Surrogate-model predictions

According to ML-predicted r2SCAN+rVV10, Fm3̄m Pt(111) deposited on P4/mmm SrNb₄O₆(001) has a work of separation of 2.2 J/m^2. At the ML-predicted r2SCAN+rVV10 level, R3̄m Bi(0001) deposited on Fm3̄m ZrN(100) shows a work of separation of 0.91 J/m^2. According to ML-predicted r2SCAN+rVV10, P6/mmm AlB₂(101̄2) deposited on I4/mmm Y₂BiO₂(001) has a work of separation of 2.61 J/m^2. According to ML-predicted r2SCAN+rVV10, P42/mnm MoO2(100) on Pmmn CuTe(001) has a work of separation of 0.3 J/m^2. At the ML-predicted r2SCAN+rVV10 level, Pm3̄m NdCd(110) deposited on P4₂/mnm MgF₂(100) (remark: this method failed a lab check: work of separation) shows a work of separation of 0.67 J/m^2. According to ML-predicted r2SCAN+rVV10, K(110) on CaMoO4(112) (scheelite structure) (remark: this method failed a lab check: a work of adhesion's change between two substrates) has a work of separation of 0.68 J/m^2. At the ML-predicted r2SCAN+rVV10 level, P6₃mc GaN(101̄0) deposited on Pna2₁ CdP₂(010) shows a work of separation of 0.93 J/m^2. According to ML-predicted r2SCAN+rVV10, P4₁2₁2 Ti₅Si₄(001) deposited on Pm3̄m ZrRu(100) has a work of separation of 4.87 J/m^2. At the ML-predicted r2SCAN+rVV10 level, R3̄m Sb(0001) deposited on R3̄m Ge₄As₂Te₇(0001) (remark: this method failed a lab check: work of separation) shows a work of separation of 0.38 J/m^2. According to ML-predicted r2SCAN+rVV10, Fd-3m LaPt2(100) on Fm-3m Au(100) has a work of separation of 3.1 J/m^2. At the ML-predicted r2SCAN+rVV10 level, P6₃/mmc Mg(101̄1) deposited on Cmcm ZrSi₂(001) shows a work of separation of 1.97 J/m^2. At the ML-predicted r2SCAN+rVV10 level, Pm3̄m FeCo(110) deposited on Cmcm V₂B₃(111) shows a work of separation of 4.2 J/m^2. According to ML-predicted r2SCAN+rVV10, Pm3̄m MgAg(111) deposited on F4̄3m AlAs(110) (remark: this method failed a lab check: work of separation) has a work of separation of 1.25 J/m^2. According to ML-predicted r2SCAN+rVV10, Fm3̄m AcH₂(110) deposited on P6₃/mmc Co(0001) has a work of separation of 1.62 J/m^2. According to ML-predicted r2SCAN+rVV10, Pm3̄n Nb₃Au(100) deposited on P4₂/nmc HfO₂(100) (remark: this method failed a lab check: work of separation) has a work of separation of 2.74 J/m^2. According to ML-predicted r2SCAN+rVV10, R3̄m NaHoS₂(0001) deposited on I4₁/amd TiO₂(101) has a work of separation of 0.51 J/m^2. At the ML-predicted r2SCAN+rVV10 level, P4̄m2 AlInP₂(001) [zincblende (100)] deposited on Pnma SrHfO₃(001) shows a work of separation of 0.97 J/m^2. According to ML-predicted r2SCAN+rVV10, P4/mmm MnIr(101) deposited on P4̄m2 HgCdTe₂(100) [zincblende (110)] (remark: this method failed a lab check: work of separation) has a work of separation of 1.62 J/m^2. At the ML-predicted r2SCAN+rVV10 level, P3̄m1 PtSe₂(0001) deposited on Pmmn TaNi₃(001) shows a work of separation of 1.85 J/m^2. At the ML-predicted r2SCAN+rVV10 level, Fm3̄m La(111) deposited on Pm3̄m MgAu(100) shows a work of separation of 2.75 J/m^2. According to ML-predicted r2SCAN+rVV10, Fdd2 Y₃Ge₅(011) deposited on P6₃/mmc Zr(101̄1) has a work of separation of 3.12 J/m^2. At the ML-predicted r2SCAN+rVV10 level, Fm3̄m ZrO₂(110) deposited on Fd3̄m Lu₂Ti₂O₇(110) shows a work of separation of 1.96 J/m^2. At the ML-predicted r2SCAN+rVV10 level, I41/amd MoB(001) on P63/mmc Zn(0001) shows a work of separation of 2.51 J/m^2. According to ML-predicted r2SCAN+rVV10, Im3̄m Ta(110) deposited on R3̄m RbHoSe₂(0001) (remark: this method failed a lab check: work of separation) has a work of separation of 0.28 J/m^2.